Output of a DFT surrogate for known or invented materials (not calculations):

ML-r²SCAN predicts that SrCuGaP2 (space group P21/c) has a static permittivity of 17.9.
ML-r²SCAN gives W/Rh site exchange in VWRh6 (space group P-6m2) (charge: 0) an energy to exchange two nearby atoms of 0.92 eV.
an ML model of a dielectric-dependent hybrid + SOC predicts that a lead titanate/silver niobate heterostructure on SrTiO3(001) (remark: this method failed a lab check) has an electron barrier from the first layer into the second of -0.50 eV.
an ML model of a dielectric-dependent hybrid + SOC gives a β-Al0.5In0.5GaO3/β-(Al0.25Ga0.75)2O3 heterostructure on β-Ga2O3(001) (remark: this method failed a lab check) an electron barrier from the first layer into the second of 0.41 eV.